# Predictions of a model fitted to DFT for real and hypothetical materials (not simulated directly)

1. B2O3 in Cmc21, Mn on B's site: ML-DD-RSH-CAM (remark: further charges may be stable) (0/-) thermodynamic transition level above the valence band edge 4.56 eV
2. Ag2 Cu2 In1 Os3 Y6 in No. 166: ML-DFT-r2SCAN estimated VBM–CBM gap 0.00 eV
3. (0 1 0) Ir2 Mn1 Ni6 surface in No. 2: ML-DFT-PBEsol γ$_{surf}$ 2.66 J m-2
4. ZrVSi/GaN(10-10) stack: ML-r2SCAN with HSE06 band edges (remark: this method failed a lab check) electron injection barrier 0.85 eV
5. (0001) P1 Si6 surface in No. 166, from the bulk band edges: ML-DFT-r2SCAN ionisation energy 4.96 eV
6. antifluorite-structured Li$_{2}$O(111) with a Fe(110) overlayer: ML-r2SCAN+rVV10 (remark: this method failed a lab check) interfacial work of separation 0.77 J m-2
7. Ni2B on AlP(001): ML-DFT-r2SCAN energy per unit interface area 1.24 J m-2
8. C$_{6}$H$_{4}$CsNO$_{3}$ in No. 14: ML-r2SCAN+rVV10 modulus of elasticity in shear 6.6 GPa